Estimated by a model fitted to DFT

β-W(100)/δ-NbN(100) was studied in surrogate r2SCAN+rVV10, where its work of separation (WoS) equals 3.64 J/m2.
Bi4Si3O12(110)/YAlO3(100) was studied in surrogate r2SCAN+rVV10, where its work of separation (WoS) equals 1.4 J/m2.
Within surrogate r2SCAN+rVV10, SrMg2N2(0001)/Li3As(0001) is found to have a work of separation (WoS) of 1 J/m2.
In2O3(110)/tetragonal ZrO2(100) was studied in surrogate r2SCAN+rVV10, where its work of separation (WoS) equals 2.76 J/m2.